* triclinic BiTl4Er2SbS8 (space group P-1): ML-r2SCAN+rVV10 shifted to the HSE06 gap (remark: 4f levels left out) predicted offset of the absorption onset above the band gap 0.607 eV
* rhombohedral ZnPd2RhSc4 (space group R-3m): ML-r2SCAN ρ 6.59 g/cm3